Surrogate-model predictions for possibly hypothetical materials (not calculations):

| Formula | Symmetry | Case | Functional | Remark | Result |
|---|---|---|---|---|---|
| SrZrO3/BaSnO3 on LaScO3(001) | - | - | an ML model of a dielectric-dependent hybrid + spin-orbit coupling | this method failed a lab check | conduction band offset of BaSnO3 with respect to SrZrO3 -2.63 eV |
| In2Ag3Ga | Cmmm | (121) surface | ML-r2SCAN | - | γ_surf 0.53 J m-2 |